At the ML-r²SCAN level, cubic Ag4Ti3Ca2Ge5 [No. 215] shows a ħω_p of 1.20 eV.
At the ML-r2SCAN+rVV10 level, a (112)-oriented surface of orthorhombic GaPdBaGe2 [No. 71] shows a surface energy γ of 0.89 J m⁻².
According to ML-r2SCAN+rVV10, the (111) surface of TlBC4As4 [Fdd2] has a surface energy γ of 0.49 J m⁻².
At the ML-r²SCAN level, triclinic Dy2Sn3SbAsW3O19 [No. 2] shows a bulk elastic modulus of 156 GPa.
According to ML-r2SCAN+rVV10 with HSE06 band edges, an Ag monovacancy (V_Ag) in monoclinic BiMg2AgSe4 [No. 8] (remark: further charges may be stable) has a (-/0) defect level above the top of the valence band of 0.10 eV.
At the ML-r2SCAN+rVV10 level, amorphous P71C17Li12 oxide (remark: a learned potential made the glass) shows a modulus of elasticity of 50.4 GPa.
At the ML-r²SCAN level, the (10-2) surface of CuZn16Sn8Si8P31 [P1] shows a surface energy γ of 0.89 J m⁻².
According to ML-r2SCAN with HSE06 band edges, the ZrB2–CdZnTe2(001) interface (remark: this method failed a lab check) has a ΦBn of 0.70 eV.